# Learned estimates of DFT results for known or invented materials (not first-principles results)

We ran ML-HSE06 + SOC on an InGaAs (In fraction 0.125)/InGaP (In fraction 0.6875) heterostructure on a (001) InP substrate (remark: this method failed a lab check) and found that its hole barrier from the first layer into the second is 0.45 eV.
When a HgMgS (Hg fraction 0.0625)/GaAs heterostructure on a (110) GaAs substrate is calculated with ML-HSE06 + SOC (remark: this method failed a lab check), the hole barrier from the first layer into the second is -2.27 eV.
We ran ML-HSE06 + SOC on a GaAsSb (Sb fraction 0.5625)/In₀.₁₈₇₅Al₀.₈₁₂₅As₀.₂₅Sb₀.₇₅ heterostructure on a (110) In₀.₉₆Ga₀.₀₄P substrate (remark: this method failed a lab check) and found that its hole barrier from the first layer into the second is 0.04 eV.
We ran ML-HSE06 + SOC on a SiGe (Ge fraction 0.625)/Si₀.₀₆₂₅Ge₀.₈₄₃₇₅Sn₀.₀₉₃₇₅ heterostructure on a (001) Si₀.₃₇₅Ge₀.₆₂₅ substrate (remark: this method failed a lab check) and found that its hole barrier from the first layer into the second is -0.53 eV.
When an In₀.₄₃₇₅Al₀.₄₃₇₅Ga₀.₁₂₅As/In₀.₇₅Ga₀.₂₅As₀.₂₅P₀.₇₅ heterostructure on a (110) InP substrate is calculated with ML-HSE06 + SOC (remark: this method failed a lab check), the hole barrier from the first layer into the second is 0.07 eV.
When an In₀.₉₃₇₅Al₀.₀₆₂₅As₀.₇₅Sb₀.₂₅/InAs heterostructure on a (001) InAs substrate is calculated with ML-HSE06 + SOC (remark: this method failed a lab check), the hole barrier from the first layer into the second is 0.26 eV.
We ran ML-HSE06 + SOC on a CdMgS (Cd fraction 0.3125)/In₀.₇₅Ga₀.₂₅As₀.₇₅Sb₀.₂₅ heterostructure on a (001) GaAs substrate (remark: this method failed a lab check) and found that its hole barrier from the first layer into the second is -2.49 eV.
We ran ML-HSE06 + SOC on an InAsSb (Sb fraction 0.0625)/AlAsSb (Sb fraction 0.75) heterostructure on a (001) InAs substrate (remark: this method failed a lab check) and found that its hole barrier from the first layer into the second is -0.02 eV.
We ran ML-HSE06 + SOC on a SiGe (Ge fraction 0.75)/SiGe (Ge fraction 0.28125) heterostructure on a (110) Ge substrate (remark: this method failed a lab check) and found that its hole barrier from the first layer into the second is 0.26 eV.
When a Si₀.₇₁₈₇₅Ge₀.₂₁₈₇₅Sn₀.₀₆₂₅/AlGaAs (Al fraction 0.4375) heterostructure on a (110) Zn₀.₀₆₂₅Cd₀.₉₃₇₅S substrate is calculated with ML-HSE06 + SOC (remark: this method failed a lab check), the hole barrier from the first layer into the second is 0.40 eV.
When GaAs/CdS0.3125Se0.6875 on InP(001) is calculated with ML-HSE06 + SOC (remark: this method failed a lab check), the hole barrier from the first layer into the second is 0.99 eV.
When In0.875Al0.125As/In0.5625Al0.4375P on GaSb(110) is calculated with ML-HSE06 + SOC (remark: this method failed a lab check), the hole barrier from the first layer into the second is 0.28 eV.